Estimated by a model fitted to DFT

{"compound": "cubic LaRu2 (100)/orthorhombic BaTiO3 (100) stack", "method": "ML-estimated r2SCAN+rVV10", "remark": "this method failed a lab check: work of separation", "work of separation [J/m²]": 2.59}
{"compound": "cubic HoTl (111)/trigonal HfSe2 (0001) stack", "method": "ML-estimated r2SCAN+rVV10", "remark": "this method failed a lab check: work of separation", "work of separation [J/m²]": 1.23}
{"compound": "Fm-3m Au(110) on R-3m Ca2PI(0001)", "method": "ML-estimated r2SCAN+rVV10", "remark": "this method failed a lab check: work of separation", "work of separation [J/m²]": 0.4}
{"compound": "interface between Sb (0001) and polar orthorhombic hafnia-structured ZrO2 (100)", "method": "ML-estimated r2SCAN+rVV10", "remark": "this method failed a lab check: a work of adhesion's change between two substrates", "work of separation [J/m²]": 0.36}
{"compound": "I-4 Zr3Te(110) on P4/mmm TiAl(001)", "method": "ML-estimated r2SCAN+rVV10", "work of separation [J/m²]": 4.01}
{"compound": "Fddd TiGe2(010) on Cmcm Ca3VN3(001)", "method": "ML-estimated r2SCAN+rVV10", "remark": "this method failed a lab check: work of separation", "work of separation [J/m²]": 1.57}
{"compound": "TiSi2 (010) (Cmcm)/rhombohedral RbHoS2 (10-14) stack", "method": "ML-estimated r2SCAN+rVV10", "remark": "this method failed a lab check: work of separation", "work of separation [J/m²]": 1.16}
{"compound": "Fm-3m CaF2(111) on I4/mmm Bi2O2Te(101)", "method": "ML-estimated r2SCAN+rVV10", "work of separation [J/m²]": 0.31}
{"compound": "hexagonal Zr (10-11)/cubic MgAl2O4 (110) stack", "method": "ML-estimated r2SCAN+rVV10", "remark": "this method failed a lab check: work of separation", "work of separation [J/m²]": 2.16}
{"compound": "tetragonal Ti2N (111)/hexagonal LiPd (0001) stack", "method": "ML-estimated r2SCAN+rVV10", "work of separation [J/m²]": 3.7}
{"compound": "Fd-3m PrPt2(111) on Pa-3 PdSb2(111)", "method": "ML-estimated r2SCAN+rVV10", "work of separation [J/m²]": 2.79}
{"compound": "tetragonal Y2BiO2 (103)/hexagonal Zr5Si3 (10-11) stack", "method": "ML-estimated r2SCAN+rVV10", "work of separation [J/m²]": 2.03}